Q: What does ML-r2SCAN+rVV10 give for a Pd(001)/Ta-terminated Ta2AlC(0001) stack (remark: this method failed a lab check)?
A: The separation work is 5.79 J m⁻².